Estimated by a model fitted to DFT

We ran ML-HSE06 on interstitial C next to interstitial Cr in m-HfO2 (remark: shallow levels aren't counted) and found that its +2/+1 level relative to the VBM is 2.74 eV.
When B at an Al site paired with a Ti atom occupying an Al site in alpha-Al2O3 [R-3c] is calculated with surrogate HSE06 (remark: shallow levels aren't counted), the thermodynamic -1/-2 level above the valence band is 7.53 eV.
We ran ML-HSE06 on a complex of cadmium in place of one beryllium atom and oxygen on the beryllium site in wurtzite BeO [P63mc] (remark: shallow levels aren't counted) and found that its 0/-1 level relative to the VBM is 5.54 eV.
When a complex of a Ga_Si substitution and Ge at a C site in 4H-SiC [P63mc] is calculated with ML-HSE06 (remark: shallow levels aren't counted), the thermodynamic +1/0 level above the valence band is 0.3 eV.
When the Ta_Si-Li_i complex in beta-Si3N4 is calculated with ML-predicted HSE06 (remark: shallow levels aren't counted), the transition level above valence band (+1/0) is 3.46 eV.
We ran surrogate HSE06 on the B_Si-Fe_i complex in α-quartz SiO2 [P3221] (remark: shallow levels aren't counted) and found that its thermodynamic charge transition level (+1/0) from the valence band is 3.14 eV.
We ran surrogate HSE06 on the nearest-neighbour configuration of the I_Te substitutional defect and Ge substituting for Cd in zinc-blende CdTe [F-43m] (remark: shallow levels aren't counted) and found that its +3/+1 level relative to the VBM is 0.26 eV.
We ran ML-estimated HSE06 on In on Zr's site next to Ta on Zr's site in monoclinic ZrO2 (remark: shallow levels aren't counted) and found that its position of the 0/-1 level above the VBM is 4.79 eV.
We ran surrogate HSE06 on a Ca_Zn substitution next to calcium substituting for zinc in InGaZnO4 [P2/m] (an ordered alloy) (remark: shallow levels aren't counted) and found that its energy of the +1/0 transition above the valence band top is 0.15 eV.
We ran surrogate HSE06 on a defect pair of a substitutional In dopant and a vanadium interstitial in c-Si (remark: shallow levels aren't counted) and found that its (+1/0) charge transition level above the VBM is 0.85 eV.
We ran surrogate HSE06 on germanium replacing a lanthanum atom beside gallium replacing an oxygen atom in rhombohedral LaAlO3 (remark: shallow levels aren't counted) and found that its +6/+4 level, VBM-referenced is 1.56 eV.
We ran ML-estimated HSE06 on the first-neighbour pair formed by the O monovacancy and a single Ag atom replacing Ga in β-Ga2O3 (remark: shallow levels aren't counted) and found that its 0/-2 charge-state transition energy above the VBM is 3.55 eV.
We ran ML-predicted HSE06 on Ca on In's site next to Ti on In's site in bixbyite In2O3 (remark: shallow levels aren't counted) and found that its +1/0 level relative to the VBM is 0.37 eV.
When an extra, interstitial fluorine atom paired with interstitial nitrogen in 2H-MoS2 [P63/mmc] is calculated with ML-HSE06 (remark: shallow levels aren't counted), the -1/-2 thermodynamic level (from VBM) is 1.34 eV.
When vanadium in an interstitial position paired with F substituting for O in zircon-type HfSiO4 is calculated with ML-predicted hybrid DFT (HSE06) (remark: shallow levels aren't counted), the E(3+/2+) - E_VBM is 3.08 eV.
When Sn replacing a Ga atom beside Re at a Ga site in GaSb-I is calculated with ML-predicted HSE06 (remark: shallow levels aren't counted), the thermodynamic charge transition level (+1/0) from the valence band is 0.54 eV.